At the ML-r2SCAN meta-GGA level, MgPa2Ga3Co2 (P3m1, #156) shows an ε_2 at 633 nm of 26.3. At the ML-r2SCAN meta-GGA level, Ca4AuB (C2/c, #15) shows an ε_2 at 633 nm of 7.5. According to ML-r2SCAN meta-GGA, YNi4ZnGa2 (R-3m, #166) has an ε_2 at 633 nm of 14.9. According to ML-r2SCAN meta-GGA, Ga5RuSn3 (P63/mcm) has an ε_2 at 633 nm of 37.4. At the ML-r2SCAN meta-GGA level, ScHfAgIn (F-43m, #216) shows an ε_2 at 633 nm of 14.1. According to ML-r2SCAN meta-GGA, Y9Co2Ni2Ge3Au6 (Cmcm) has an ε_2 at 633 nm of 16.8. According to ML-r2SCAN meta-GGA, Ca6RhO8 (Fm-3m) has an ε_2 at 633 nm of 0.2. According to ML-r2SCAN meta-GGA, Mn3Ga2Ge (Cmmm, #65) has an ε_2 at 633 nm of 21.5. At the ML-r2SCAN meta-GGA level, Pd3IrAu12 (P4/mmm, #123) shows an ε_2 at 633 nm of 15.0. According to ML-r2SCAN meta-GGA, Sr2Hg2Nb3O10 (I4/mmm, #139) has an ε_2 at 633 nm of 0.6. At the ML-r2SCAN meta-GGA level, Rh3WMn2 (P4/mmm, #123) shows an ε_2 at 633 nm of 36.4. According to ML-r2SCAN meta-GGA, BaPt2ZnSn (P4/nmm, #129) has an ε_2 at 633 nm of 13.5. According to ML-r2SCAN meta-GGA, Y6In2N (Fm-3m, #225) has an ε_2 at 633 nm of 16.2. At the ML-r2SCAN meta-GGA level, Ba2Pd3In4Ge (P-4m2) shows an ε_2 at 633 nm of 15.0. At the ML-r2SCAN meta-GGA level, Ho2OsB6 (Pbam, #55) shows an ε_2 at 633 nm of 14.5. At the ML-r2SCAN meta-GGA level, YAg2Ru2 (I4_1md, #109) shows an ε_2 at 633 nm of 29.7. At the ML-r2SCAN meta-GGA level, YPd6Sb4 (P-6m2, #187) shows an ε_2 at 633 nm of 13.8. According to ML-r2SCAN meta-GGA, Ca5Mg (P4/mmm, #123) has an ε_2 at 633 nm of 3.8. According to ML-r2SCAN meta-GGA, SrY4Se6 (Cmcm, #63) has an ε_2 at 633 nm of 2.1. At the ML-r2SCAN meta-GGA level, YZr2B2 (P4/mbm, #127) shows an ε_2 at 633 nm of 15.4. At the ML-r2SCAN meta-GGA level, NiMg3Zr (C2/m, #12) shows an ε_2 at 633 nm of 22.7. According to ML-r2SCAN meta-GGA, Ta3V6B4C8 (Immm, #71) has an ε_2 at 633 nm of 21.7. At the ML-r2SCAN meta-GGA level, Ca7La7Ti7In10 (R-3m, #166) shows an ε_2 at 633 nm of 20.5. According to ML-r2SCAN meta-GGA, Pt2CoSn4 (R-3m) has an ε_2 at 633 nm of 21.8.